Within ML-r2SCAN with spin–orbit coupling, ThZr2Te6 (space group P-31m) is found to have an Eg (r2SCAN+SOC) of 0.34 eV. Within ML-hybrid DFT (HSE06), a (116)-oriented surface of zirconium silicate (ZrSiO4) (space group I41/amd) (from the bulk band edges) is found to have a conduction band minimum below the vacuum level of 2.16 eV. Within ML-DFT (r2SCAN), Ca3Sn2In (space group P4/mmm) is found to have a reflectance R(λ_dip) of 43.4 %. Rh6MoNi5 (space group Cmmm) was studied in ML-DFT (r2SCAN), where its DOS spin polarization at EF equals -26 %. Fe2Pt6Ag (space group C2/m) was studied in ML-DFT (r2SCAN), where its transport spin polarization Pt equals 45 %. Within ML-DFT (r2SCAN), Sr8Tm2UCo2O16 (space group Aem2) (remark: 4f levels left out) is found to have a r2SCAN band gap without spin-orbit coupling of 1.30 eV. Within ML-r2SCAN+rVV10, C21H44LiN3Ge2 (space group P1) is found to have an average sound velocity of 2.10 km/s. BaPtCuAs2 (space group P4/nmm) was studied in ML-DFT (r2SCAN), where its lowest bulk plasmon energy equals 13.4 eV. CsYMgOsI7Cl6 (space group Pm) was studied in ML-r2SCAN+rVV10, where its vibrational free energy at 1000 K equals -515 meV atom⁻¹. Within ML-DFT (r2SCAN), Mn3NiN (space group Pm-3m) is found to have an interband imaginary permittivity ε″ at 1 eV of 24.2. Within ML-DFT (r2SCAN), calcium orthostannate (Ca2SnO4) (space group Fddd) is found to have an effective mass of the electron polaron of 0.62 m_e. C3H10I3NO3Sr (space group C2) was studied in ML-r2SCAN+rVV10, where its density of states effective mass for electrons equals 2.37 m_e. CeZnAsO (space group P4/nmm) was studied in ML-DFT (r2SCAN), where its transport spin polarization Pt equals 61 %. Within ML-r2SCAN+rVV10 shifted to the HSE06 gap, HgIn2Te4 (space group P-42m) is found to have a refractive index n (λ = 589 nm) of 3.74. A (0001)-oriented surface of SrMn(SeO4)2 (space group P-3m1) was studied in ML-r2SCAN+U, where its predicted surface gap equals 2.77 eV. Al2TeS2 (space group Cc) was studied in ML-r2SCAN+rVV10, where its energy spacing of the two uppermost valence bands equals 0.184 eV. Within ML-r2SCAN+U, BaZnTiF7 (space group P21/c) is found to have a first-moment Debye temperature of 485 K. Within ML-DFT (r2SCAN), Ir2PtAu15 (space group Amm2) is found to have a predicted band-gap energy (incl. SOC) of 0.00 eV. Within ML-r2SCAN+rVV10, K8SnN4 (space group Fd-3m) (at 300 K) is found to have a median lifetime of heat-carrying phonons of 7.5 ps. Te14H6CaCuP2O8 (space group P21/c) was studied in ML-r2SCAN+rVV10, where its E(VB) − E(VB−1) in the spin channel of the valence-band maximum equals 0.018 eV. InSnTe (space group P1) was studied in ML-r2SCAN+rVV10, where its C33 equals 47 GPa. Within ML-DFT (r2SCAN), Ta16Mo3Pd12 (space group Immm) is found to have a ρλ along the worst axis of 25.2 ×10⁻¹⁶ Ω m². YScO2Te (space group Cmc21) (at T = 300 K) was studied in ML-DFT (r2SCAN), where its isochoric volumetric heat capacity equals 1.81 MJ/(m³ K). MgLu2Fe3Sb(PO4)6 (space group P1) was studied in ML-r2SCAN+U, where its ΔEf with SOC equals -2.57 eV atom⁻¹.